Predictions of a model fitted to DFT for materials that may not exist:

With ML-r2SCAN with hybrid band edges, we obtain for the single-layer WSe<sub>2</sub>–a-Al<sub>0.9</sub>Lu<sub>0.1</sub>O<sub>1.5</sub> interface (remark: a learned potential made the glass; this method failed a lab check) an electron barrier height of 1.5 eV.

With ML-r2SCAN, we obtain for LiYAs<sub>2</sub>O<sub>7</sub> (C2) a formation energy of -2.2 eV per atom.

With ML-r2SCAN+rVV10 with HSE06 band edges, we obtain for monolayer SnS on AuAl2(111) (remark: this method failed a lab check) a Schottky barrier Φ<sub>n</sub> of 0.9 eV.

Calculations on the a-HfO<sub>2</sub>–crystalline ZrAlN<sub>2</sub> interface, interfacial oxygen 2 nm⁻² with ML-r2SCAN (remark: a learned potential made the glass; this method failed a lab check) yield an effective work function (EWF) of 3.5 eV.

Calculations on C24H16Co4N30 (P-1) with ML-r2SCAN+rVV10 yield a formation energy of 0.2 eV per atom.

With ML-r2SCAN, we obtain for amorphous Sb59Ti23Te12Nb6 oxide (remark: a learned potential made the glass) a dielectric constant κ (static) of 19.

Calculations on Ti<sub>7</sub>Nb<sub>3</sub> (Immm) with ML-r2SCAN yield a bare plasma frequency ω<sub>pl</sub> of 3.2 eV.

Calculations on In0.3125Ga0.6875P/ZnS0.125Se0.875 on GaAs(001) with ML-HSE06+SOC (remark: this method failed a lab check) yield a conduction band offset E<sub>c</sub>(second layer) − E<sub>c</sub>(first layer) of -0.1 eV.

With ML-r2SCAN+rVV10 with HSE06 band edges, we obtain for Rh (111) on top of Li<sub>3</sub>PO<sub>4</sub> (010) a Schottky barrier Φ<sub>n</sub> of 4.5 eV.

Calculations on largely disordered CuSr on amorphous Al2O3 with 4.5 O/nm² between them with ML-r2SCAN (remark: a learned potential made the glass; this method failed a lab check) yield an effective work function (EWF) of 3.2 eV.

With ML-r2SCAN+rVV10, we obtain for a-As<sub>5</sub>Ge<sub>70</sub>S<sub>16</sub>Te<sub>9</sub> (remark: a learned potential made the glass) a formation energy E<sub>f</sub> of 0.1 eV per atom.

With an ML model of a dielectric-dependent hybrid+SOC, we obtain for CaHfO3/SrSnO3 on Ba0.5Sr0.5TiO3(001) (remark: this method failed a lab check) a conduction band offset E<sub>c</sub>(second layer) − E<sub>c</sub>(first layer) of -2.5 eV.